Surrogate-model predictions

Task: estimate the ML-predicted HSE06 result for the Ag_C-Si_C pair in 4H-SiC (remark: shallow levels aren't counted).
Answer: ε(+1/0) − E_V 1.17 eV

Q: What does estimated HSE06 give for the N_O-V_Zr complex in HfZrO4 (Pc) (an ordered alloy) (remark: shallow levels aren't counted)?
A: The ε(0/-1) referenced to the valence band edge is 2.52 eV.

Q: What does surrogate HSE06 give for the Co_i-F_i complex in monoclinic HfO2 (remark: shallow levels aren't counted)?
A: The location of ε(+2/+1) above the valence band edge is 1.65 eV.

Task: estimate the ML-predicted HSE06 result for the first-neighbour pair formed by the Be interstitial and the F-on-O substitution in α-Al2O3 (remark: shallow levels aren't counted).
Answer: transition level above valence band (+1/-1) 7.11 eV

Task: estimate the estimated HSE06 result for Sc on Al's site next to interstitial Li in 2H-AlN (remark: shallow levels aren't counted).
Answer: thermodynamic charge transition level (+1/-1) from the valence band 5.18 eV

Q: What does ML-HSE06 give for a nearest-neighbor pair of a potassium atom occupying a gallium site and fluorine replacing a nitrogen atom in wurtzite GaN (remark: shallow levels aren't counted)?
A: The ε(+2/+1) above the valence band maximum is 0.23 eV.